{"compound": "Tc₃YSi₂", "space_group": "Cccm, #66", "system": "pair of Tc_Y and Y_Tc antisite defects, charge: 0", "method": "ML-DFT-r2SCAN", "defect formation energy E_form of a closely spaced antisite pair [eV]": 3.5}
{"compound": "Rh₁₄Ti₅Ta₃", "space_group": "P4₂mc, #105", "system": "pair of Rh_Ta and Ta_Rh antisite defects, charge: 0", "method": "ML-DFT-r2SCAN", "defect formation energy E_form of a closely spaced antisite pair [eV]": 1.5}
{"compound": "AuCu₄", "space_group": "C2/m, #12", "system": "pair of Cu_Au and Au_Cu antisite defects, charge: 0", "method": "ML-DFT-r2SCAN", "defect formation energy E_form of a closely spaced antisite pair [eV]": 0.1}
{"compound": "Ga4Si2Pt3", "space_group": "Cmmm", "system": "Pt and Si on each other's sites, charge: 0", "method": "ML-DFT-r2SCAN", "defect formation energy E_form of a closely spaced antisite pair [eV]": 1.2}
{"compound": "SrCa(O2)2", "space_group": "C2/m", "system": "Ca and O on each other's sites, charge: 0", "method": "ML-DFT-r2SCAN", "defect formation energy E_form of a closely spaced antisite pair [eV]": 4.4}
{"compound": "AgSr₂N", "space_group": "Cmcm, #63", "system": "pair of Ag_Sr and Sr_Ag antisite defects, charge: 0", "method": "ML-DFT-r2SCAN", "defect formation energy E_form of a closely spaced antisite pair [eV]": 2.3}
{"compound": "SnGa₂Pd", "space_group": "P2₁/m, #11", "system": "pair of Pd_Ga and Ga_Pd antisite defects, charge: 0", "method": "ML-DFT-r2SCAN", "defect formation energy E_form of a closely spaced antisite pair [eV]": 0.8}
{"compound": "Al₄Sc₃DyN₈", "space_group": "Pn3̄m, #224", "system": "pair of Al_Sc and Sc_Al antisite defects, charge: 0", "method": "ML-DFT-r2SCAN", "defect formation energy E_form of a closely spaced antisite pair [eV]": 0.3}
{"compound": "platinum disulfide", "space_group": "R3̄m, #166", "system": "pair of Pt_S and S_Pt antisite defects, charge: 0", "method": "ML-r2SCAN+rVV10", "defect formation energy E_form of a closely spaced antisite pair [eV]": 3.5}
{"compound": "MnRh4Zn3", "space_group": "Pmmm", "system": "Rh and Mn on each other's sites, charge: 0", "method": "ML-DFT-r2SCAN", "defect formation energy E_form of a closely spaced antisite pair [eV]": 0.1}
{"compound": "TiSb", "space_group": "P213", "system": "Sb and Ti on each other's sites, charge: 0", "method": "ML-DFT-r2SCAN", "defect formation energy E_form of a closely spaced antisite pair [eV]": 3.7}
{"compound": "calcium neptunate", "space_group": "Cmmm, #65", "system": "pair of Np_Ca and Ca_Np antisite defects, charge: 0", "method": "ML-r2SCAN+U", "defect formation energy E_form of a closely spaced antisite pair [eV]": 1.9}
{"compound": "dicalcium silicide", "space_group": "Pnma, #62", "system": "pair of Ca_Si and Si_Ca antisite defects, charge: 0", "method": "ML-DFT-r2SCAN", "defect formation energy E_form of a closely spaced antisite pair [eV]": 4.5}
{"compound": "IrNb", "space_group": "Pmma, #51", "system": "pair of Ir_Nb and Nb_Ir antisite defects, charge: 0", "method": "ML-DFT-r2SCAN", "defect formation energy E_form of a closely spaced antisite pair [eV]": 1.4}
{"compound": "Th₆La₃Li₃Si₁₁", "space_group": "Pm, #6", "system": "pair of Th_Li and Li_Th antisite defects, charge: 0", "method": "ML-DFT-r2SCAN", "defect formation energy E_form of a closely spaced antisite pair [eV]": 1.5}
{"compound": "Al5Zn3Fe3Ge5", "space_group": "Cmmm", "system": "Zn and Al on each other's sites, charge: 0", "method": "ML-DFT-r2SCAN", "defect formation energy E_form of a closely spaced antisite pair [eV]": 0.2}
{"compound": "GaMnSb₂", "space_group": "P4̄m2, #115", "system": "pair of Ga_Sb and Sb_Ga antisite defects, charge: 0", "method": "ML-DFT-r2SCAN", "defect formation energy E_form of a closely spaced antisite pair [eV]": 0.5}
{"compound": "Bi₄Cu₃La₃", "space_group": "I4̄3d, #220", "system": "pair of Bi_Cu and Cu_Bi antisite defects, charge: 0", "method": "ML-DFT-r2SCAN", "defect formation energy E_form of a closely spaced antisite pair [eV]": 4.4}
{"compound": "BeMgGe₂P₄", "space_group": "I4̄2d, #122", "system": "pair of Be_Mg and Mg_Be antisite defects, charge: 0", "method": "ML-DFT-r2SCAN", "defect formation energy E_form of a closely spaced antisite pair [eV]": -0.1}
{"compound": "Ra₄P₂Se", "space_group": "Fd3̄m, #227", "system": "pair of P_Se and Se_P antisite defects, charge: 0", "method": "ML-r2SCAN+rVV10", "defect formation energy E_form of a closely spaced antisite pair [eV]": 0.3}
{"compound": "SrGaO2Cl", "space_group": "C2/m", "system": "Sr and Ga on each other's sites, charge: 0", "method": "ML-DFT-r2SCAN", "defect formation energy E_form of a closely spaced antisite pair [eV]": 3.6}
{"compound": "barium nickel pyrophosphate", "space_group": "P2₁/c, #14", "system": "pair of Ba_P and P_Ba antisite defects, charge: 0", "method": "ML-DFT-r2SCAN", "defect formation energy E_form of a closely spaced antisite pair [eV]": 6.7}
{"compound": "SnCd₂GeN₄", "space_group": "I4̄, #82", "system": "pair of Ge_Sn and Sn_Ge antisite defects, charge: 0", "method": "ML-DFT-r2SCAN", "defect formation energy E_form of a closely spaced antisite pair [eV]": -0.1}
{"compound": "TiLi₁₂Na₄Cs₆O₁₃", "space_group": "Cmc2₁, #36", "system": "pair of Li_Cs and Cs_Li antisite defects, charge: 0", "method": "ML-DFT-r2SCAN", "defect formation energy E_form of a closely spaced antisite pair [eV]": 1.5}
{"compound": "gallium phosphide", "space_group": "F4̄3m, #216", "system": "pair of Ga_P and P_Ga antisite defects, charge: 0", "method": "ML-DFT-r2SCAN", "defect formation energy E_form of a closely spaced antisite pair [eV]": 3.1}
{"compound": "AcLaB₄C₂", "space_group": "R3̄m, #166", "system": "pair of C_B and B_C antisite defects, charge: 0", "method": "ML-DFT-r2SCAN", "defect formation energy E_form of a closely spaced antisite pair [eV]": 1.0}
{"compound": "ZnCaNa₂As₂", "space_group": "Pmc2₁, #26", "system": "pair of Zn_Na and Na_Zn antisite defects, charge: 0", "method": "ML-DFT-r2SCAN", "defect formation energy E_form of a closely spaced antisite pair [eV]": 1.3}
{"compound": "Sr3Al2Zn4CuGe5", "space_group": "P-6m2", "system": "Ge and Sr on each other's sites, charge: 0", "method": "ML-DFT-r2SCAN", "defect formation energy E_form of a closely spaced antisite pair [eV]": 3.4}
{"compound": "ruthenium monosulfide", "space_group": "Pnma, #62", "system": "pair of Ru_S and S_Ru antisite defects, charge: 0", "method": "ML-DFT-r2SCAN", "defect formation energy E_form of a closely spaced antisite pair [eV]": 4.5}
{"compound": "zinc phosphorus trisulfide", "space_group": "C2/m, #12", "system": "pair of Zn_S and S_Zn antisite defects, charge: 0", "method": "ML-DFT-r2SCAN", "defect formation energy E_form of a closely spaced antisite pair [eV]": 4.0}
{"compound": "BGa₄Sb₅", "space_group": "R3m, #160", "system": "pair of Ga_B and B_Ga antisite defects, charge: 0", "method": "ML-r2SCAN+rVV10", "defect formation energy E_form of a closely spaced antisite pair [eV]": -0.1}
{"compound": "YNi2Si2C", "space_group": "I4/mmm", "system": "Si and Ni on each other's sites, charge: 0", "method": "ML-DFT-r2SCAN", "defect formation energy E_form of a closely spaced antisite pair [eV]": 2.2}